TaFeSi₂ (Immm, no. 71), neutral vacancy on the Si sublattice, silicon-rich environment | ML-DFT (r2SCAN) | formation energy: 1.91 eV
a-HfO₂ with a largely disordered CaPt overlayer | ML-DFT (r2SCAN) (remark: a learned potential made the glass) | unrelaxed work of separation: 3.34 J/m²
non-crystalline scandium hafnium oxide (Hf/(Sc+Hf) = 0.45) | ML-DFT (r2SCAN) (remark: a learned potential made the glass) | static dielectric constant: 20.1
CoH₂Sb₆ (P-31m, no. 162) | ML-DFT (r2SCAN) | shear modulus: 21.3 GPa
Tc2Mo2C3 (C2/m), (001) surface | ML-DFT (r2SCAN) | work function: 4.40 eV
As₂Se₃ (Pnma, no. 62), Mo atom occupying an As lattice site | ML-r2SCAN+rVV10 with HSE06 band edges (remark: further charges may be stable) | transition level above valence band (0/-1): 1.00 eV
two-layer GeY₂Se₄ slab | ML-r2SCAN+rVV10 (remark: this method failed a lab check) | work of separation: 0.295 J/m²
Ca₅Y₃Te₈ (R-3m, no. 166) | ML-DFT (r2SCAN) | estimated band gap: 0.00 eV
BaCrSbO₆ (Pca2₁, no. 29) | ML-r2SCAN+U | hole mass: 8.7 m_e
La2Si2O7 (Fd-3m) | ML-hybrid DFT (HSE06) | estimated band gap: 5.29 eV
non-crystalline SiCaON (27.9 at.% Si, 9.8 at.% Ca, 55.4 at.% O and 6.8 at.% N) | ML-r2SCAN+rVV10 (remark: a learned potential made the glass) | density: 2.62 g/cm³
AgBO2 (P21/c), (20-1) surface | ML-RPBE | adsorption energy of H by RPBE: 0.65 eV
Lu₃Ga₂Al₃O₁₂ (P-1, no. 2) | ML-DFT (r2SCAN) | estimated band gap: 5.15 eV
CuCo3Zr4N8 (Cm), (001) surface | ML-DFT (r2SCAN) | surface energy: 1.28 J/m2
two-layer AsAl₂S₃ slab | ML-r2SCAN+rVV10 (remark: this method failed a lab check) | work of separation: 0.263 J/m²
MnTaO4 (I41md) | ML-r2SCAN+U+rVV10 | formation energy: -2.71 eV/atom
a-Ca₀.₈Hf₀.₂O₁.₂/Si interface | ML-r2SCAN with hybrid band edges (remark: a learned potential made the glass; this method failed a lab check) | electron barrier: 1.27 eV
In₃Ga₁₀Si₃N₁₇ (Pm, no. 6), In-on-Ga antisite defect, in the growth regime where the defect forms most readily | ML-r2SCAN with HSE06 band edges (remark: further charges may be stable) | formation energy with Fermi level in mid gap: 0.25 eV
Rb2Mg3S4 (Ibam) | ML-hybrid DFT (HSE06) | electronic permittivity: 3.48
Mg₈Cd₃SnS₁₂ (P1, no. 1) | ML-hybrid DFT (HSE06) | estimated band gap: 2.21 eV
TiScN (P3m1, no. 156) | an ML model of the bands' velocities (r2SCAN, with PBEsol's spin-orbit correction) | plasma energy in r2SCAN: 2.79 eV
a-Y₀.₉Ga₀.₁O₁.₅/ML WSe₂ interface | ML-r2SCAN with hybrid band edges (remark: a learned potential made the glass; this method failed a lab check) | electron barrier: 2.53 eV
Rb₂GeH₆ (Fm-3m, no. 225), (111) face | ML-DFT (r2SCAN) | surface energy: 0.10 J/m2
Ba3InCrO6 (P1) | ML-r2SCAN+U and HSE06 | static dielectric constant: 15.8